# Learned estimates of DFT results for possibly hypothetical materials (not calculations)

compound	method	remark	electron barrier from the first layer into the second [eV]
β-(InxGa1−x)2O3 (x = 0.25)/β-Ga2O3, pseudomorphic on β-Ga2O3(001)	an ML model of a dielectric-dependent hybrid + spin-orbit coupling	this method failed a lab check	0.3
β-(AlxIn1−x)2O3 (x = 0.75)/β-Ga2O3, pseudomorphic on β-In0.25Ga1.75O3(010)	an ML model of a dielectric-dependent hybrid + spin-orbit coupling	this method failed a lab check	-0.9